{"compound": "Nb7C2", "space_group": "Cmc21", "system": "(0 1 0)-oriented surface", "method": "ML-r²SCAN", "surface energy [J m⁻²]": 2.5}